Task: estimate the ML-r²SCAN+rVV10 with HSE06 band edges result for the Cu3Au(111)/polar orthorhombic hafnia-type HfO2(100) interface.
Answer: electron Schottky barrier 1.94 eV

Q: What does ML-r²SCAN give for Sn as a dilute alloying solute in Pt?
A: The E_sol relative to the pure solute element is -1.45 eV.

Q: What does ML-r²SCAN+U give for the NiO2Zn(112) surface (I4_1/amd, tetragonal)?
A: The ionization potential is 5.32 eV.

Q: What does ML-r²SCAN+rVV10 give for the Cm AlGa3N4(010) [wurtzite (11-20)]/P2_1/m TiS3(001) interface (remark: this method failed a lab check)?
A: The W_sep is 0.40 J/m².

Task: estimate the ML-r²SCAN with HSE06 band edges result for an interstitial H atom in K4O4Sn (P-1, triclinic) (at the chemical potential limit most favorable to the defect) (remark: further charges may be stable).
Answer: midgap formation energy 0.19 eV

Task: estimate the ML-r²SCAN result for MnNiPd2 (P4/mmm, tetragonal).
Answer: enthalpy of formation -0.28 eV/atom

Q: What does ML-HSE06+SOC give for the In0.5625Al0.125Ga0.3125As/Cd0.0625Mg0.9375S0.75Te0.25 heterojunction, coherently strained to (001)-oriented GaAs (remark: this method failed a lab check)?
A: The valence band offset E_v(In0.5625Al0.125Ga0.3125As) − E_v(Cd0.0625Mg0.9375S0.75Te0.25) is 1.21 eV.

Q: What does ML-r²SCAN+rVV10 give for Br2CdCl4K2Pb (P1, triclinic)?
A: The estimated band gap is 3.47 eV.